Formula  Symmetry  Case  Functional  Remark  Result
ZnPd(PO4)2  P-3  -  ML-r2SCAN  -  shear modulus 53 GPa
Cr3C2(001) grown on RuP2(101)  -  -  ML-r²SCAN+rVV10  this method failed a lab check  work of separation 4.3 J/m²
Hf6BrMo11O48  #8  -  ML-HSE06  -  estimated band gap 1.8 eV
NaH(100)/SrTe(100) stack  -  -  ML-r²SCAN+rVV10 with HSE06 band edges  -  valence offset (film less substrate) -1.4 eV
amorphous Zr55Hf36Ni9 oxide  -  -  ML-r²SCAN with HSE06's shift  a learned potential made the glass; this method failed a lab check  estimated Tauc gap 4.9 eV
TaC(100)/ML MoS2 junction  -  -  ML-r²SCAN+rVV10  -  unrelaxed work of separation 0.8 J/m²
TiVO3  #148  (0001) slab  ML-r²SCAN+U  -  surface energy 1.5 J/m²
BaMg2I6  #162  (10-11) slab  ML-r2SCAN  -  ionization potential 6.6 eV
AgZnGaAl2  #11  -  ML-r2SCAN  -  energy of formation 0.0 eV per atom
a-HfO2–crystalline WZrN2 interface, interfacial oxygen 4.5 nm⁻²  -  -  ML-r2SCAN  a learned potential made the glass; this method failed a lab check  effective work function 4.4 eV
NaSbO3/SrZrO3 heterostructure on PrScO3(001)  -  -  an ML model of a dielectric-dependent hybrid + spin-orbit coupling  this method failed a lab check  hole barrier from the first layer into the second -0.1 eV
Sb(0001) coating on AlF3(11−20)  -  -  ML-r²SCAN+rVV10  this method failed a lab check  work of separation 0.2 J/m²
GdHfF7  P21  -  ML-r²SCAN, quasi-harmonic to first order  -  mean linear thermal expansion at 300 K by r2SCAN 13 10⁻⁶/K
Ge(SO4)2  #12  -  ML-HSE06  -  estimated band gap 5.6 eV
a-ZrO2–Sn3W interface  -  -  ML-r2SCAN  a learned potential made the glass; this method failed a lab check  effective work function 4.3 eV
La6SbSe5  #12  -  ML-r²SCAN+rVV10  -  energy of formation -2.2 eV per atom
non-crystalline C87Ge4Si9 (density 3.424 g/cm³)  -  -  ML-r2SCAN  a learned potential made the glass  static dielectric constant 12
Si(110)/IrSn interface  -  -  ML-r²SCAN with HSE06 band edges  this method failed a lab check  electron barrier 0.6 eV
WMo2Se6  #156  Se monovacancy (V_Se)  ML-r²SCAN with HSE06 band edges  further charges may be stable  transition level above valence band (0/-1) 0.9 eV
As2S2Se  #166  As–S antisite pair, charge: 0  ML-r²SCAN+rVV10  -  energy to exchange two nearby atoms 1.3 eV
non-crystalline Hf0.58Si0.28Al0.14O1.93  -  -  ML-r²SCAN+rVV10  a learned potential made the glass  Young's modulus 119 GPa
Na2Y2B2TeSe10  #14  V_Na migration, ion charge: 1, path: the easiest  ML-r²SCAN on a learned potential's paths  -  migration barrier 0.5 eV
non-crystalline Ge54Se34Sn12  -  -  ML-r2SCAN  a learned potential made the glass  static dielectric constant 28
RbMnP  #129  -  ML-r²SCAN+rVV10  -  energy of formation -0.7 eV per atom